At the ML-r2SCAN with HSE06 band edges level, gallium on the iron site in gallium ferrite (C2/c) (at the defect's most favorable μ limit) (remark: further charges may be stable) shows an energy of defect formation with the Fermi level at the gap centre of 0.4 eV. At the ML-r2SCAN level, Ti2Te5Ir (P21) shows a bulk modulus B0 of 27 GPa. At the ML-HSE06 level, dihafnium silicide (Pnma) shows a predicted E_gap of 0.0 eV. At the ML-r2SCAN level, Y3AlN (Pm-3m) shows an intrinsic resistivity at 300 K of 26 μΩ cm. At the ML-HSE06 level, Ag3CrS4 (P-43m) shows a predicted E_gap of 0.0 eV. At the ML-r2SCAN with hybrid band edges level, a-AlSmO3/InAs (remark: a learned potential made the glass; this method failed a lab check; 4f levels left out) shows a conduction-band offset ΔEc (AlSmO3 minus InAs) of 3.4 eV. According to ML-r2SCAN with HSE06 band edges, a gallium vacancy in Ti2Pd2GaSb (I-42d) (at the defect's most favorable μ limit) (remark: further charges may be stable) has an energy of defect formation with the Fermi level at the gap centre of 3.1 eV. According to ML-r2SCAN with HSE06 band edges, an erbium dopant on a calcium site in Ca4Ta2O9 (P2_1/c) (at the defect's most favorable μ limit) (remark: further charges may be stable) has an energy of defect formation with the Fermi level at the gap centre of -1.6 eV.